Compound & Space group & Case & Functional & Remark & Result \\
\hline
film of OsZr on a-ZrO2 & - & - & ML-r²SCAN & a learned potential made the glass & work of separation W_sep without relaxation 3.82 J m⁻² \\
Co3Cu7Si24Ag14 & P-1, triclinic & neutral Vac_Co, μ_Co at the Co-rich limit & ML-r²SCAN & - & formation enthalpy 1.97 eV \\
Ba6SeS5 & C2/m, monoclinic & N_Se & ML-r²SCAN+rVV10 with HSE06 band edges & further charges may be stable & (0/+) defect level above the top of the valence band 0.90 eV \\
Li4TaVIn3Cu2S11 & P-4m2, tetragonal & Va_S & ML-DD-RSH-CAM & further charges may be stable & acceptor ionization energy (-/0) 2.45 eV \\
In2Ga2GeS4 & P2/m, monoclinic & (001) face & ML-r²SCAN & - & valence band maximum below the vacuum level 5.52 eV \\
Sr0.5Pb0.5Zr0.75Hf0.25O3/KxAg1−xTaO3 (x = 0.5) heterojunction on GdScO3(001) & - & - & an ML model of a dielectric-dependent hybrid + spin-orbit coupling & this method failed a lab check & VBM of Sr0.5Pb0.5Zr0.75Hf0.25O3 relative to K0.5Ag0.5TaO3 0.79 eV \\
F-43m CdS(110) on R-3m KPrO2(10-14), fit 2 & - & - & ML-r²SCAN+rVV10 & this method failed a lab check & work per unit area to separate the interface into two free surfaces 0.59 J m⁻² \\
Mg2GeSnO6 & R3 & - & ML-r²SCAN & - & ion-clamped dielectric constant 3.64 \\
In0.875Ga0.125As0.5625P0.4375/In0.625Ga0.375P on InP(001) & - & - & ML-HSE06 + spin-orbit coupling & this method failed a lab check & VBM of In0.875Ga0.125As0.5625P0.4375 relative to In0.625Ga0.375P 0.17 eV \\
PbHfxTi1−xO3 (x = 0.75)/PbZrxTi1−xO3 (x = 0.5) heterojunction on BaHf0.75Ti0.25O3(001) & - & - & an ML model of a dielectric-dependent hybrid + spin-orbit coupling & this method failed a lab check & VBM of PbHf0.75Ti0.25O3 relative to PbZr0.5Ti0.5O3 -0.06 eV \\
CaLaCuS3 & Cmcm & - & ML-r²SCAN+rVV10 & - & bulk modulus 57 GPa \\
ordered Sc3In1.5Ga0.5 & P21/m, monoclinic & - & ML-r²SCAN & - & formation energy -0.48 eV atom⁻¹ \\
a-B–P–Si–Al–O (10.6 at.% B, 10.6 at.% P, 7.2 at.% Si, 5.8 at.% Al and 65.7 at.% O) & - & - & ML-r²SCAN with HSE06's shift & a learned potential made the glass; this method failed a lab check & estimated Tauc bandgap Eg 7.65 eV \\
Mo2B on top of Cd2SeTe(001) & - & - & ML-r²SCAN with HSE06 band edges & this method failed a lab check & n-type Schottky barrier height 0.03 eV \\
TaO2F & P212121, orthorhombic & (010) face & ML-r²SCAN+rVV10 & - & valence band maximum below the vacuum level 8.75 eV \\
YRhC & P42/mmc, tetragonal & (110) face & ML-r²SCAN & - & E_surf 1.61 J m⁻² \\
Li2MgSiTe4 & I-42m, tetragonal & Li_Mg & ML-r²SCAN+rVV10 with HSE06 band edges & further charges may be stable & acceptor ionization energy (-/0) 0.38 eV \\
a-Hf–Si–La–O–N (20.6 at.% Hf, 12.7 at.% Si, 6.3 at.% La, 29 at.% O and 31.4 at.% N) & - & - & ML-r²SCAN with HSE06's shift & a learned potential made the glass; this method failed a lab check & estimated Tauc bandgap Eg 3.62 eV \\
Rb2ZnSnS4 & I-42m, tetragonal & (110) face, from the bulk band edges & ML-r²SCAN & - & valence band maximum below the vacuum level 3.67 eV \\
Hf2IrSi2 & Immm, orthorhombic & - & ML-r²SCAN, from the Fermi surface & - & mean plasma energy ħω_p 3.79 eV \\
Ce2CuS4 & P21/m & (001) surface & ML-RPBE & - & RPBE adsorption energy of N 1.18 eV \\
a-Si0.7Ta0.3O2.15 on ML WS2 & - & - & ML-r²SCAN with hybrid band edges & a learned potential made the glass; this method failed a lab check & conduction band discontinuity (barrier for electrons) 1.43 eV \\
Li3AgTe2 & Ibam, orthorhombic & - & ML-r²SCAN+rVV10 & - & lattice contribution to the thermal conductivity at 300 K (directional average, single isotope per element, r2SCAN + BTE) 1.28 W m⁻¹ K⁻¹ \\
Sr2CaCuPPd2Au2 & P-3m1 & - & ML-r²SCAN, quasi-harmonic to first order & - & average linear CTE at 300 K (r2SCAN) 15.1 10⁻⁶/K \\